{"compound": "Fddd Ag2SO4(011) on I41/amd ThCl4(101)", "method": "ML-r²SCAN+rVV10 with HSE06 band edges", "valence offset (film less substrate) [eV]": 1.22}